Task: estimate the ML-DD-RSH-CAM result for Ga on Zn's site in Zn2InGaO5 (space group R3m) (remark: further charges may be stable).
Answer: (0/1+) thermodynamic transition level above the valence band edge 4.31 eV

Task: estimate the ML-r2SCAN+rVV10 result for melt-quenched amorphous Si45Ga12Te43 (remark: a learned potential made the glass).
Answer: dens. 4.27 g cm⁻³